Machine-learning estimates (not first-principles results).

ML-r2SCAN run on La3GdCoP2O12 [P21/m] finished: lattice vibrational free energy at 1000 K = -214 meV/atom
ML-r2SCAN run on CuSc5Se8 [F-43m] finished: lattice vibrational free energy at 1000 K = -409 meV/atom
ML-r2SCAN run on CaBaSi [Pnma] finished: lattice vibrational free energy at 1000 K = -455 meV/atom
ML-r2SCAN run on MgZnO2 [Pna21] finished: lattice vibrational free energy at 1000 K = -205 meV/atom
ML-r2SCAN+rVV10 run on MgHgSi2As4 [I-4] finished: lattice vibrational free energy at 1000 K = -373 meV/atom
ML-r2SCAN+rVV10 run on SbCrSe2 [Pmm2] finished: lattice vibrational free energy at 1000 K = -431 meV/atom
ML-r2SCAN run on NdHO [P4/nmm] finished: lattice vibrational free energy at 1000 K = -168 meV/atom
ML-r2SCAN+rVV10 run on AgAl5Se8 [C2] finished: lattice vibrational free energy at 1000 K = -381 meV/atom
ML-r2SCAN run on NaGd4F13 [I-4] finished: lattice vibrational free energy at 1000 K = -305 meV/atom
ML-r2SCAN run on Rb8SnP4 [Fd-3m] finished: lattice vibrational free energy at 1000 K = -527 meV/atom
ML-r2SCAN run on double perovskite Ca2SbInO6 finished: lattice vibrational free energy at 1000 K = -226 meV/atom
ML-r2SCAN run on Hg5SeTe4 [I4/mmm] finished: lattice vibrational free energy at 1000 K = -633 meV/atom